Predictions of a model fitted to DFT for real and hypothetical materials:

We ran ML-PBEsol on the (112) surface of Pd12CuZn3 in P4/mmm and found that its work function is 5.06 eV. We ran ML-HSE06 on the (01-12) facet of rhombohedral Sr3(BO3)2 in R-3c, no. 167 (from the bulk band edges) and found that its ionization energy is 6.04 eV. We ran ML-r2SCAN on La3ZrN4 in P2/c and found that its bulk modulus is 151 GPa. When trigonal NpPaCu2O7 (neptunium protactinium copper oxide) in P-3m1, no. 164 is calculated with ML-DD-RSH-CAM with spin-orbit coupling, the predicted band gap is 3.20 eV.